A fitted model's guesses

[ML-r2SCAN+rVV10] amorphous Si0.72Ca0.17Al0.11OxNy (N/(N+O) = 0.67) (remark: a learned potential made the glass): modulus of elasticity = 163 GPa
[ML-HSE06 hybrid DFT] Li7SbS2 in I4/mmm: estimated band-gap energy = 1.7 eV
[ML-r2SCAN+rVV10] P6_3/mmc BaAgP(10-10) covered by P6_322 Ni3N(0001) (remark: this method failed a lab check): W_sep = 2.1 J m-2
[ML-HSE06 hybrid DFT] Sr3SbBr3 in Pm-3m: estimated band-gap energy = 2.1 eV